According to ML-HSE06, CsYH$_4$ (space group #112) has a predicted minimum direct energy gap of 3.6 eV.

At the ML-HSE06 level, MoBi$_2$O$_6$ (space group #12) shows a predicted minimum direct energy gap of 2.8 eV.

At the ML-HSE06 level, Ba$_8$O$_5$(PO$_4$)$_2$ (space group #12) shows a predicted minimum direct energy gap of 4.3 eV.

At the ML-r2SCAN level, ordered Li$_3$Ba$_{0.5}$Ca$_{1.5}$AsN$_4$ (space group #164) shows a predicted minimum direct energy gap of 2.2 eV.